Estimates for ideal, clean interfaces

Im-3m Mo(100) on P6/mmm LaCu2(10-10) / ML-predicted r2SCAN+rVV10 / work of separation per unit area: 3.77 J/m2
MAX-phase Zr2InN (0001)/trigonal SrMg2Sb2 (0001) stack / ML-predicted r2SCAN+rVV10 (remark: this method failed a lab check: work of separation) / work of separation per unit area: 1.68 J/m2
tetragonal Ta5Si3 (110)/cubic La (111) stack / ML-predicted r2SCAN+rVV10 / work of separation per unit area: 3.14 J/m2
rhombohedral Bi4Se3 (0001)/hexagonal BaAg5 (10-10) stack / ML-predicted r2SCAN+rVV10 / work of separation per unit area: 1.35 J/m2
tetragonal TaRu (110)/tetragonal BaAl2Te4 (100) stack / ML-predicted r2SCAN+rVV10 (remark: this method failed a lab check: work of separation) / work of separation per unit area: 1.85 J/m2
hexagonal Cd (0001)/cubic ScB12 (110) stack / ML-predicted r2SCAN+rVV10 / work of separation per unit area: 1.67 J/m2
Sb(0001) on TiAl-ended Ti3AlN(111) (antiperovskite structure) / ML-predicted r2SCAN+rVV10 (remark: this method has passed no lab check, and failed one on pairs that react) / interface separation energy: 1.74 J/m2
orthorhombic SrSn (111)/orthorhombic Pt2Ge3 (100) stack / ML-predicted r2SCAN+rVV10 / work of separation per unit area: 2.12 J/m2
A15 Nb3Au (110)/tetragonal PbTiO3 (100) stack / ML-predicted r2SCAN+rVV10 (remark: this method failed a lab check: work of separation) / work of separation per unit area: 2.72 J/m2
hexagonal Zr (10-11)/orthorhombic Zn2SnO4 (001) [spinel (100)] stack / ML-predicted r2SCAN+rVV10 (remark: this method failed a lab check: work of separation) / work of separation per unit area: 4.13 J/m2
monoclinic ZrTe3 (10-1)/chalcopyrite CaGeN2 (001) stack / ML-predicted r2SCAN+rVV10 (remark: this method failed a lab check: work of separation) / work of separation per unit area: 1.18 J/m2
cubic CoAl (110)/bcc Cr (100) stack / ML-predicted r2SCAN+rVV10 / work of separation per unit area: 3.58 J/m2